Surrogate-model predictions

surrogate r2SCAN+rVV10 predicts that hexagonal Zr$_5$Si$_3$(10$\bar{1}$0) on top of hexagonal Nb$_2$AlC(0001) has a work of separation of 4.65 J/m².